# Learned estimates of DFT results (not simulated directly)

1. InxGa1−xAs (x = 0.3125)/In0.5Al0.5As0.3125P0.6875, coherently strained to (001)-oriented InP: ML-HSE06 + spin-orbit coupling (remark: this method failed a lab check) hole barrier from the first layer into the second 0.51 eV
2. ZnS1−xTex (x = 0.125)/InxAl1−xP (x = 0.1875), coherently strained to (110)-oriented GaAs: ML-HSE06 + spin-orbit coupling (remark: this method failed a lab check) hole barrier from the first layer into the second -0.19 eV
3. InAs1−xSbx (x = 0.0625)/In0.5Al0.1875Ga0.3125As0.8125Sb0.1875, coherently strained to (001)-oriented In0.3125Ga0.6875Sb: ML-HSE06 + spin-orbit coupling (remark: this method failed a lab check) hole barrier from the first layer into the second -0.14 eV
4. InxAl1−xP (x = 0.375)/Si1−xGex (x = 0.625), coherently strained to (001)-oriented Si0.375Ge0.625: ML-HSE06 + spin-orbit coupling (remark: this method failed a lab check) hole barrier from the first layer into the second -1.02 eV
5. MgS1−xTex (x = 0.5625)/AlAs, coherently strained to (001)-oriented InP: ML-HSE06 + spin-orbit coupling (remark: this method failed a lab check) hole barrier from the first layer into the second -0.49 eV
6. ZnxCd1−xS (x = 0.125)/MgS0.5625Se0.3125Te0.125, coherently strained to (001)-oriented GaAs: ML-HSE06 + spin-orbit coupling (remark: this method failed a lab check) hole barrier from the first layer into the second -0.21 eV
7. InxGa1−xAs (x = 0.875)/InxAl1−xAs (x = 0.6875), coherently strained to (110)-oriented InP: ML-HSE06 + spin-orbit coupling (remark: this method failed a lab check) hole barrier from the first layer into the second 0.23 eV
8. InxAl1−xAs (x = 0.3125)/InxGa1−xAs (x = 0.5), coherently strained to (001)-oriented InP: ML-HSE06 + spin-orbit coupling (remark: this method failed a lab check) hole barrier from the first layer into the second -0.30 eV
9. Al0.25Ga0.75As/AlAs0.625Sb0.375 on GaAs(001): ML-HSE06 + spin-orbit coupling (remark: this method failed a lab check) hole barrier from the first layer into the second -0.28 eV
10. AlSb/Al0.375Ga0.625As on InP(001): ML-HSE06 + spin-orbit coupling (remark: this method failed a lab check) hole barrier from the first layer into the second 0.47 eV
11. AlxGa1−xAs (x = 0.875)/InxAl1−xAs (x = 0.25), coherently strained to (001)-oriented GaAs: ML-HSE06 + spin-orbit coupling (remark: this method failed a lab check) hole barrier from the first layer into the second -0.18 eV
12. Si0.375Ge0.625/Ta on Si0.59375Ge0.40625(001): ML-HSE06 + spin-orbit coupling (remark: this method failed a lab check) hole barrier from the first layer into the second 0.57 eV